rhombohedral Cu₃Sn₄PtO₈ [R3̄m], migration of the O vacancy, path: the easiest by ML-r2SCAN+U on a learned potential's paths => diffusion energy barrier 1.17 eV
Bi10Mo3O24 [C2], O migration by the vacancy mechanism, charge: -2, path: the easiest by ML-r2SCAN on a learned potential's paths => diffusion energy barrier 0.68 eV
monoclinic Ti₂Pd₆Pt [C2/m], migration of the Pd vacancy, path: the easiest by ML-r2SCAN on a learned potential's paths => diffusion energy barrier 0.89 eV
monoclinic BeP₂ [C2/c], migration of the Be vacancy, ion charge: 2, path: the easiest by ML-HSE06 on a learned potential's paths => diffusion energy barrier 2.38 eV
hexagonal Au₂Sb₃ [P6₃/mmc], Auᵢ diffusion, path: the easiest by ML-r2SCAN on a learned potential's paths => diffusion energy barrier 0.37 eV
trigonal C [P3₁21], migration of the C vacancy, path: the easiest by ML-HSE06 on a learned potential's paths => diffusion energy barrier 1.58 eV
cubic MnCu₃ [Pm3̄m], migration of the Cu vacancy, path: the easiest by ML-r2SCAN on a learned potential's paths => diffusion energy barrier 0.66 eV
TiHfO4 [I-4m2], Ti migration by the interstitial mechanism, charge: 4, path: the easiest by ML-HSE06 on a learned potential's paths => diffusion energy barrier 1.64 eV
rhombohedral Ga₃O₃(VO₄) [R3m], migration of the Ga vacancy, ion charge: 3, path: the easiest by ML-r2SCAN on a learned potential's paths => diffusion energy barrier 1.14 eV
monoclinic CaTlHgSO [C2/m], Caᵢ diffusion, ion charge: 2, path: the easiest by ML-HSE06 on a learned potential's paths => diffusion energy barrier 0.74 eV
tetragonal W₇ReSi₄ [P4/mmm], Reᵢ diffusion, path: the easiest by ML-r2SCAN on a learned potential's paths => diffusion energy barrier 0.82 eV
BaPt4Cr12 [P312], Cr migration by the interstitial mechanism, path: the easiest by ML-r2SCAN on a learned potential's paths => diffusion energy barrier 0.80 eV
La2YInN [P4/mmm], N migration by the vacancy mechanism, path: the easiest by ML-r2SCAN on a learned potential's paths => diffusion energy barrier 2.68 eV
orthorhombic YAlTe₃ [Pnma], migration of the Al vacancy, ion charge: 2, path: the easiest by ML-r2SCAN on a learned potential's paths => diffusion energy barrier 0.93 eV
rhombohedral Cu₄SbP₁₀ [R3m], Cuᵢ diffusion, ion charge: 1, path: the easiest by ML-r2SCAN on a learned potential's paths => diffusion energy barrier 0.60 eV
orthorhombic YRhP [Pnma], Pᵢ diffusion, path: the easiest by ML-r2SCAN on a learned potential's paths => diffusion energy barrier 1.13 eV